Surrogate-model predictions

Formula & Symmetry & Case & Method & Migration barrier [eV] \\
\hline
SiC & F-43m & migration of interstitial N, 3C, charge +2 & ML-r2SCAN & 2.52 \\